Within ML-DD-r²SCANH with spin-orbit coupling, K3Ag3W2O6F6 (R-3) is found to have an excess of the least direct gap over the band gap by DD-r2SCANH of 0.119 eV.
RuSiO₃ (P3̄1m, #162) was studied in ML-DD-r²SCANH with spin-orbit coupling, where its excess of the least direct gap over the band gap by DD-r2SCANH equals 0.052 eV.
KAgZrSe₃ (Cmcm, #63) was studied in ML-DD-r²SCANH with spin-orbit coupling, where its excess of the least direct gap over the band gap by DD-r2SCANH equals 0.010 eV.
ordered In₀.₅Ga₀.₅BO₃ (Pbcn, #60) was studied in ML-DD-r²SCANH with spin-orbit coupling, where its excess of the least direct gap over the band gap by DD-r2SCANH equals 0.122 eV.